Estimates, from a fitted model

Table. ML-estimated band gap [electron-volts].
TlCeP2Se6, 1.75
Ge(SO3)2, 5.79
AgCdLaSSe2, 1.94
ScOBr0.4I0.6, 3.55
DyLu3S6 [No. 11], 2.24
Hg0.97Cd0.03Cl, 3.39
Ba0.95Sr0.05Ti2O5, 3.40
CuTiSnO4, 1.57
CoNiTe4O10 [Amm2], 3.24
Cu2P2MgO8, 2.89
ScKBa0.0255Sr0.0045O2, 5.55
Al3GeAg3Se8, 2.17
In0.85Ga0.15S, 1.97
Zn3Mo2W2Se11, 0.85
BaCuPrSe3, 1.90
HgH2 (mercury dihydride), 3.70